Surrogate-model predictions

Compound  Functional  Remark  W_sep [J m⁻²]
P6_3mc Ru7B3(11-20)/Fm-3m neodymium monotelluride (100) junction  ML-predicted r2SCAN+rVV10  -  2.71
I4_1md tantalum arsenide (103)/R3c BiAlO3(11-20) junction  ML-predicted r2SCAN+rVV10  this method failed a lab check: work of separation  1.35
P4_12_12 Ti5Si4(101)/I222 Ag2BaSnS4(001) junction  ML-predicted r2SCAN+rVV10  this method failed a lab check: work of separation  2.3
R-3m strontium orthovanadate (01-12)/F-43m zinc sulfide (110) junction  ML-predicted r2SCAN+rVV10  -  1.02